ML-r²SCAN + spin-orbit coupling gives ZrSeS4 (Pmn21) a conduction spin splitting of 0 meV.

ML-r²SCAN with HSE06 band edges gives Sc on O's site in BaGeO3 (P212121) (in the growth that favours it most) (remark: further charges may be stable) a formation energy with Fermi level at valence band top (charge -1) of 8.0 eV.